Estimated by a model fitted to DFT

formula  method  remark  result
cubic VH2(110) on a trigonal SiO2(01-11) substrate  estimated r2SCAN+rVV10  this method failed a lab check: work of separation  work of interfacial separation 1.64 J m⁻²
P4/mmm CuAu(110) on F-43m GaAs(110)  estimated r2SCAN+rVV10  this method failed a lab check: work of separation  work of interfacial separation 1.44 J m⁻²
hexagonal PtSb(10-11) on a monoclinic TaSe3(10-1) substrate  estimated r2SCAN+rVV10  -  work of interfacial separation 0.6 J m⁻²
Fd-3m LaRu2(110) on Fm-3m InTe(110)  estimated r2SCAN+rVV10  -  work of interfacial separation 2.21 J m⁻²
Al3Sc(111) on Si-ended V3Si(111) (A15 structure)  estimated r2SCAN+rVV10  this method has passed no lab check, and failed one on pairs that react  work of separation (WoS) 2.88 J m⁻²
tetragonal CuAu(001) on a cubic BAs(100) substrate  estimated r2SCAN+rVV10  this method failed a lab check: work of separation  work of interfacial separation 2.49 J m⁻²
D03 Fe3Si(100) on a monoclinic Pd7Se2(001) substrate  estimated r2SCAN+rVV10  -  work of interfacial separation 3.75 J m⁻²
cubic Ti2C(100) on a hexagonal Ta5N6(0001) substrate  estimated r2SCAN+rVV10  -  work of interfacial separation 2.28 J m⁻²
rhombohedral perovskite LaCuO3(01-12) on a hexagonal Pt2Si3(10-10) substrate  estimated r2SCAN+rVV10  -  work of interfacial separation 4.36 J m⁻²
cubic HfN(100) on a tetragonal AgYTe2(001) substrate  estimated r2SCAN+rVV10  this method failed a lab check: work of separation  work of interfacial separation 0.85 J m⁻²
B1 TbTe(100) on a rhombohedral Ca2AsI(10-14) substrate  estimated r2SCAN+rVV10  this method failed a lab check: work of separation  work of interfacial separation 0.84 J m⁻²
body-centered cubic Li(110) on a foordite SnNb2O6(001) substrate  estimated r2SCAN+rVV10  this method failed a lab check: work of separation  work of interfacial separation 1.97 J m⁻²
I41/a CaZnF4(112) on R-3 SbI3(0001)  estimated r2SCAN+rVV10  -  work of interfacial separation 0.26 J m⁻²
orthorhombic Cd2GeAs4(001) on an orthorhombic CdP2(100) substrate  estimated r2SCAN+rVV10  -  work of interfacial separation 0.55 J m⁻²
Bi(0001) on tetragonal zirconia-type HfO2(101)  estimated r2SCAN+rVV10  this method failed a lab check: a work of adhesion's change between two substrates  work of separation (WoS) 0.34 J m⁻²
cubic RuSe2(100) on a B3 AlSb(100) substrate  estimated r2SCAN+rVV10  -  work of interfacial separation 1.72 J m⁻²
body-centered cubic Mo(100) on a tetragonal WB(112) substrate  estimated r2SCAN+rVV10  -  work of interfacial separation 5.55 J m⁻²
P213 PdGa(100) on Pm-3m Ba3SnO(100)  estimated r2SCAN+rVV10  -  work of interfacial separation 1.65 J m⁻²
antifluorite Ir2P(111) on a face-centered cubic Pt(100) substrate  estimated r2SCAN+rVV10  -  work of interfacial separation 4.06 J m⁻²
B3 BeTe(110) on a monoclinic Sb2AsS2(20-1) substrate  estimated r2SCAN+rVV10  -  work of interfacial separation 0.27 J m⁻²
Td-TaIrTe4(001) on a hexagonal Ta4AlC3(0001) substrate  estimated r2SCAN+rVV10  -  work of interfacial separation 1.55 J m⁻²
trigonal Ni2In3(0001) on an orthorhombic BaZnOS(001) substrate  estimated r2SCAN+rVV10  this method failed a lab check: work of separation  work of interfacial separation 0.64 J m⁻²
cubic C(110) on a cubic Cu3TaS4(110) substrate  estimated r2SCAN+rVV10  -  work of interfacial separation 1.03 J m⁻²
Pa-3 PdSb2(100) on Fm-3m NiSi2(111)  estimated r2SCAN+rVV10  -  work of interfacial separation 1.32 J m⁻²